Machine-learning estimates, not calculations

* P63/mmc Tm(10-11) on Cmcm YGe(001): estimated r²SCAN+rVV10 interfacial work of separation 2.13 J/m^2
* Zn(0001) on MoN(0001) (δ-MoN structure): estimated r²SCAN+rVV10 (remark: this method has passed no lab check, and failed one on pairs that react) interfacial work of separation 1.97 J/m^2